Values estimated by a neural network for real and hypothetical materials.

Q: What does ML-r²SCAN give for glassy Si0.62Y0.2Al0.18O1.43N0.25 (remark: a learned potential made the glass)?
A: The static dielectric constant is 8.1.

Q: What does ML-r²SCAN give for amorphous Ge55Ba30B15 oxide (remark: a learned potential made the glass)?
A: The static dielectric constant is 9.5.

Task: estimate the ML-r²SCAN result for amorphous Si75Te13Zr12 oxide (remark: a learned potential made the glass).
Answer: static dielectric constant 5.80

Task: estimate the ML-r²SCAN result for glassy (SnO2)0.519(In2O3)0.222(P2O5)0.185(Ga2O3)0.074 (remark: a learned potential made the glass).
Answer: static dielectric constant 11.6

Task: estimate the ML-r²SCAN result for amorphous Si64Al36 oxynitride with 13% N (remark: a learned potential made the glass).
Answer: static dielectric constant 5.74

Task: estimate the ML-r²SCAN result for glassy Hf26Te4Se61S9 (at.%) (remark: a learned potential made the glass).
Answer: static dielectric constant 16.8

Task: estimate the ML-r²SCAN result for glassy (Al2O3)0.542(CaO)0.305(B2O3)0.153 (remark: a learned potential made the glass).
Answer: static dielectric constant 8.2

Q: What does ML-r²SCAN give for glassy P40Te16Se44 (at.%) (remark: a learned potential made the glass)?
A: The static dielectric constant is 13.4.

Q: What does ML-r²SCAN give for glassy (B2O3)0.47(K2O)0.197(SiO2)0.291(Al2O3)0.043 (remark: a learned potential made the glass)?
A: The static dielectric constant is 5.14.

Task: estimate the ML-r²SCAN result for glassy Ta33Te16Se51 (at.%) (remark: a learned potential made the glass).
Answer: static dielectric constant 18.0

Task: estimate the ML-r²SCAN result for amorphous Si45Y31P24 oxynitride with 43% N (remark: a learned potential made the glass).
Answer: static dielectric constant 10.6

Q: What does ML-r²SCAN give for amorphous N46Ta38H16 at 2.062 g/cm³ (remark: a learned potential made the glass)?
A: The static dielectric constant is 16.8.

Task: estimate the ML-r²SCAN result for amorphous Si67Mg20Y13 oxynitride with 50% N (remark: a learned potential made the glass).
Answer: static dielectric constant 9.7

Task: estimate the ML-r²SCAN result for glassy Ge16Te52S32 (at.%) (remark: a learned potential made the glass).
Answer: static dielectric constant 17.7

Task: estimate the ML-r²SCAN result for glassy Sc0.65Ti0.35O0.79N0.59 (remark: a learned potential made the glass).
Answer: static dielectric constant 27.5

Task: estimate the ML-r²SCAN result for amorphous Mg46Bi34La20 oxide (remark: a learned potential made the glass).
Answer: static dielectric constant 18.9